Estimated by a model fitted to DFT

crystal & case & functional & remark & result \\
\hline
silicon & Zn at a substitutional site next to vanadium at an interstitial site & ML-estimated DFT-HSE06 & shallow levels aren't counted & donor ionization energy (+1/0) 0.7 eV \\
Hf0.5Zr0.5O2 in hafnia's polar orthorhombic form, with Hf and Zr in alternate (001) planes & Al at a site normally held by Zr paired with a single Na interstitial at nearest-neighbour distance & ML-estimated HSE06 & - & binding energy for E_F pinned at the host's own trapped hole's level 0.4 eV \\
monoclinic HfO2 & Be_Hf-Ta_Hf pair & ML-estimated HSE06 & - & association energy for Be_Hf(-2) + Ta_Hf(-1) → Be_Hf–Ta_Hf(-3) -0.13 eV \\
cuprite Cu2O & Re_Cu substitutional defect adjacent to La substituting for Cu & ML-HSE06 & - & energy gain upon La_Cu(+1) + Re_Cu(+1) → La_Cu–Re_Cu(+2) 0.18 eV \\